| Formula | Symmetry | Case | Functional | Remark | Result |
|---|---|---|---|---|---|
| LaSi2 on BAs(001) | - | - | ML-DFT-r2SCAN | - | interfacial energy per unit area (γ<sub>int</sub>) -0.10 J/m^2 |
| BaHgTe<sub>2</sub> | I-42d, No. 122 | - | ML-r²SCAN+rVV10 | - | hole effective mass m<sub>p</sub>* 0.57 m_e |
| Lu2TlB3 | P-3m1 | - | ML-DFT-HSE06 | - | estimated band gap E<sub>g</sub> 0.00 eV |
| Ag<sub>4</sub>VWO<sub>8</sub> | Cm, No. 8 | (021) face | ML-DFT-r2SCAN | - | workfunction 6.16 eV |
| ordered Ga<sub>0.125</sub>Al<sub>0.875</sub>N | Cm, No. 8 | Ge<sub>Ga</sub> | an ML model of the study of a defect (r²SCAN, against HSE06's band edges, with one trapped carrier's self-interaction removed) | further charges may be stable | energy of formation of the defect with the Fermi energy at the gap centre, in the growth limit that favours it 0.42 eV |
| CoGe<sub>2</sub>Se<sub>4</sub> | P6<sub>3</sub>/mmc, No. 194 | - | ML-r²SCAN, quasi-harmonic to first order | - | α<sub>V</sub>/3 at 300 K (r2SCAN) 12.5 10⁻⁶/K |
| BaO-terminated cubic perovskite-structured BaTiO<sub>3</sub>(001) covered by NiAl(110) | - | - | ML-r²SCAN+rVV10 | this method failed a lab check | separation work 0.82 J/m^2 |
| BaSn2Te3 | P-3m1 | (0001) surface | ML-r²SCAN+rVV10 | - | ionisation energy 4.53 eV |